Surrogate-model predictions

titanium carbide (100)/cesium tellurium bromide (100) by estimated r2SCAN+rVV10 (remark: this method failed a lab check: work of separation) -> work of separation per unit area 0.18 J/m^2
cobalt monogermanide (110)/PtCoO2 (01-12) by estimated r2SCAN+rVV10 -> work of separation per unit area 2.47 J/m^2